Surrogate-model predictions

1. hexagonal YbSi2 (11-20) on top of cubic Pd (111): surrogate r2SCAN+rVV10 work of separation 3.9 J/m²
2. hexagonal MoP (10-11) on top of hexagonal Zn (10-10): surrogate r2SCAN+rVV10 work of separation 2.5 J/m²
3. cubic Rh (100) on top of tetragonal In (001): surrogate r2SCAN+rVV10 work of separation 3.3 J/m²
4. cubic RhSi (110) on top of cubic Pd (111): surrogate r2SCAN+rVV10 work of separation 3.9 J/m²
5. trigonal PtTe2 (0001) on top of rhombohedral RbSmO2 (10-11): surrogate r2SCAN+rVV10 (remark: this method failed a lab check: work of separation) work of separation 0.3 J/m²
6. hexagonal HfB2 (0001) on top of orthorhombic BiCuS2 (001): surrogate r2SCAN+rVV10 (remark: this method failed a lab check: work of separation) work of separation 3.2 J/m²
7. Cmcm FeAl6(111) on Pm-3m ZrRu(110): surrogate r2SCAN+rVV10 work of separation 3.7 J/m²
8. monoclinic Ca3V2O8 (100) on top of trigonal Tm2O2S (01-11): surrogate r2SCAN+rVV10 work of separation 0.9 J/m²